ML estimates for materials that may not exist

crystalline Mn–a-HfO2 interface / ML-r²SCAN (remark: a learned potential made the glass) / ideal work of separation with unrelaxed surfaces: 2.77 J/m^2
AsBi5In8S21 in No. 165 / ML-r²SCAN / static dielectric constant κ: 33.9
1L-WS2 channel with an a-Ga0.6Nb0.4O1.9 dielectric / ML-r2SCAN with hybrid band edges (remark: a learned potential made the glass; this method failed a lab check) / conduction-band offset ΔEc (Ga0.6Nb0.4O1.9 minus WS2): 0.51 eV
S2Sn2Ta in No. 10 / ML-rev-vdW-DF2 / heat of formation: -0.67 eV atom⁻¹
film of Ru(0001) on BaZnF4(010) / ML-r2SCAN+rVV10 with HSE06 band edges (remark: this method failed a lab check) / barrier height ΦBn: 1.81 eV
B2CaLaPt8 in No. 6 / ML-r²SCAN / predicted band gap Eg: 0.00 eV
amorphous Sb0.69Se0.2Ge0.11 / ML-r2SCAN+rVV10 (remark: a learned potential made the glass) / formation energy per atom (E_form): 0.05 eV atom⁻¹
In0.5Al0.1875Ga0.3125As/In0.1875Al0.8125As0.6875Sb0.3125 on InP(001) / ML-HSE06 + spin-orbit coupling (remark: this method failed a lab check) / valence band offset (In0.5Al0.1875Ga0.3125As relative to In0.1875Al0.8125As0.6875Sb0.3125): -0.06 eV